{"compound": "BaLaAgS₃", "space_group": "Pnma, No. 62", "system": "Laᵢ migration, ion charge: 1, path: the easiest", "method": "ML-r2SCAN+rVV10 on a learned potential's paths", "migration energy barrier [eV]": 1.4}
{"compound": "Sr₆ScCr(BO₃)₆", "space_group": "R3̄, No. 148", "system": "Sr vacancy (v_Sr) diffusion, ion charge: 2, path: the easiest", "method": "ML-r2SCAN+U on a learned potential's paths", "migration energy barrier [eV]": 1.9}